# Machine-learning estimates for real and hypothetical materials (not simulated directly)

[ML-DFT (r2SCAN)] monoclinic LaAs2 (space group P21/c) (remark: without LO-TO splitting): highest zone-center phonon frequency = 230 cm-1
[ML-r²SCAN+rVV10 with HSE06 band edges] Ni(111)–single-layer WSi2N4 interface (remark: this method failed a lab check): electron barrier = 0.78 eV